Learned estimates of DFT results for possibly hypothetical materials (not calculations).

Q: What does ML-r2SCAN give for the (110) surface of LiAuSe2 [I-42d]?
A: The ionization energy is 5.72 eV.